Estimates for ideal, clean interfaces

| compound | method | work of separation [J m⁻²] |
|---|---|---|
| Fm-3m ErAs(100) on P4/mmm MnAl(001) | surrogate r2SCAN+rVV10 | 2.53 |
| K2SiF6(110)/LaGaO3(100) interface | surrogate r2SCAN+rVV10 | 0.54 |